Estimates for ideal, clean interfaces

the cubic HoTe (100)/cubic CdTe (100) interface was studied in surrogate r2SCAN+rVV10 (remark: this method failed a lab check: work of separation), where its ideal work of separation (W_sep) equals 0.6 J/m². the tetragonal CuAu (001)/bcc Cr (110) interface was studied in surrogate r2SCAN+rVV10, where its ideal work of separation (W_sep) equals 3.8 J/m².